At the ML-r2SCAN+rVV10 level, TaI₂ (2L) (remark: this method failed a lab check) shows a work of separation of 0.255 J/m^2.